Surrogate-model predictions

ML-estimated hybrid DFT (HSE06) run on 2H-WS₂ in P6₃/mmc, hexagonal, La–Ta complex (LaW–TaW) finished: pairing energy (> 0 is attractive) for La_W (q = 0) + Ta_W (q = -1) ⇌ (La_W–Ta_W) (q = -1) = 0.19 eV
ML-hybrid DFT (HSE06) run on monoclinic HfO₂ in P2₁/c, monoclinic, As–Sc complex (AsO–ScHf) finished: pairing energy (> 0 is attractive) for As_O (q = +5) + Sc_Hf (q = -1) ⇌ (As_O–Sc_Hf) (q = +4) = 1.86 eV
ML-predicted hybrid DFT (HSE06) run on HfZrO4 in Pc, Sb on Zr's site next to Si on Hf's site, an ordered alloy finished: pairing energy (> 0 is attractive) for Sb_Zr (q = +1) + Si_Hf (q = 0) ⇌ (Sb_Zr–Si_Hf) (q = +1) = 0.41 eV
ML-hybrid DFT (HSE06) run on zinc-blende GaSb in F-43m, Mo on Ga's site next to Zn on Ga's site finished: pairing energy (> 0 is attractive) for Mo_Ga (q = +1) + Zn_Ga (q = -1) ⇌ (Mo_Ga–Zn_Ga) (q = 0) = 0.21 eV
estimated hybrid DFT (HSE06) run on theta-Al2O3 in C2/m, In on Al's site next to interstitial Ni finished: pairing energy (> 0 is attractive) for In_Al (q = 0) + Niᵢ (q = +2) ⇌ (In_Al–Niᵢ) (q = +2) = 0.06 eV
surrogate hybrid DFT (HSE06) run on rutile SnO₂ in P4₂/mnm, tetragonal, As–N complex (AsSn–NO) finished: pairing energy (> 0 is attractive) for As_Sn (q = +1) + N_O (q = -1) ⇌ (As_Sn–N_O) (q = 0) = 1.02 eV
ML-predicted hybrid DFT (HSE06) run on InGaZnO₄ in P2/m, monoclinic, H–N complex (Hᵢ–Nᵢ), ordered alloy phase finished: pairing energy (> 0 is attractive) for Hᵢ (q = +1) + Nᵢ (q = -1) ⇌ (Hᵢ–Nᵢ) (q = 0) = 1.48 eV
ML-predicted hybrid DFT (HSE06) run on zinc-blende AlAs in F4̄3m, cubic, Cl–Cl complex (Clᵢ–Clᵢ) finished: pairing energy (> 0 is attractive) for Clᵢ (q = -1) + Clᵢ (q = +1) ⇌ (Clᵢ–Clᵢ) (q = 0) = 1.24 eV
estimated hybrid DFT (HSE06) run on zinc-blende SiGe, Sn–vacancy complex (SnGe–VGe), ordered alloy phase finished: pairing energy (> 0 is attractive) for Sn_Ge (q = 0) + Va_Ge (q = -1) ⇌ (Sn_Ge–Va_Ge) (q = -1) = 0.44 eV
ML-hybrid DFT (HSE06) run on 3C-SiC, Be–Cl complex (Be_Si–Clᵢ) finished: pairing energy (> 0 is attractive) for E_F at the CBM = 2.28 eV
ML-estimated hybrid DFT (HSE06) run on BN in F-43m, La on B's site next to Ti on B's site finished: pairing energy (> 0 is attractive) for La_B (q = 0) + Ti_B (q = -1) ⇌ (La_B–Ti_B) (q = -1) = 0.82 eV
surrogate hybrid DFT (HSE06) run on zinc-blende GaP, complex formed by P-site I and vanadium in an interstitial position finished: pairing energy (> 0 is attractive) for I_P (q = +2) + vanadiumᵢ (q = +1) ⇌ (I_P–vanadiumᵢ) (q = +3) = -0.55 eV